Surrogate-model predictions

Formula & System & Theory & Remark & Transition level (3+/1+) above E$_{v}$ [eV] \\
\hline
zinc-blende gallium(III) arsenide & complex of F replacing As and Sn replacing Ga & ML-DFT-HSE06 & shallow levels aren't counted & 0.05 \\